MgCl2 homobilayer (parent space group 164); ML-r2SCAN+rVV10 (remark: this method failed a lab check); work of separation 0.168 J m-2
La3Zn11 (space group Immm); ML-r²SCAN; formation energy -0.36 eV/atom
ZnInAlTe4 (space group P2/m); ML-r2SCAN+rVV10; hole effective mass 0.59 m_e
Mo (110)/rhombohedral oxyfluoride-structured YOF (0001) stack; ML-r2SCAN+rVV10 with HSE06 band edges; Schottky barrier height for electrons 2.55 eV
SrMnCo3O8 (space group R-3m); ML-r2SCAN+U; conduction-band effective mass 4.7 m_e
amorphous B39Al34Ge27 oxide; ML-r2SCAN+rVV10 (remark: a learned potential made the glass); formation energy -2.46 eV/atom
LiSn3Te4 (space group I4/mmm), (001) surface plane; ML-RPBE; DFT (RPBE) adsorption energy for N* 1.94 eV
Cs2KAl3F12 (space group R-3m); ML-r²SCAN; formation energy -3.69 eV/atom
Si–amorphous Si0.6B0.4O1.8 interface; ML-r2SCAN with hybrid band edges (remark: a learned potential made the glass; this method failed a lab check); conduction-edge offset (barrier for electrons) 3.45 eV
Sr6Ag2Zn (space group Fmmm); ML-r²SCAN; bulk modulus B0 20.1 GPa
AuSn4 (110)/HfSiO4 (110) stack; ML-r2SCAN+rVV10 (remark: this method failed a lab check); work of separation 0.41 J m-2
SrLaRh4 (space group F-43m); ML-r²SCAN; shear modulus of elasticity 44.1 GPa
junction between KSb0.75Ta0.25O3 and Sr0.5Pb0.5Zr0.5Hf0.5O3 on BaZrO3(001); an ML model of a dielectric-dependent hybrid + spin-orbit coupling (remark: this method failed a lab check); valence band lineup (first layer measured from the second layer) -0.88 eV
YbCuBi (space group P63/mmc); ML-r2SCAN+rVV10; formation energy -0.52 eV/atom
NaAuSb2 (space group P21/m); ML-r2SCAN+rVV10; predicted bandgap energy 0.00 eV
Ba3Pd2Cd2P4 (space group P-3m1); ML-r²SCAN; ωp 3.23 eV